Surrogate-model predictions

With estimated r2SCAN+rVV10, we obtain for KCl(110) [Fm3̄m] with a TiW(110) [Fd3̄m] [bcc (110)] overlayer (remark: this method failed a lab check: work of separation) a work of separation of 0.7 J/m2.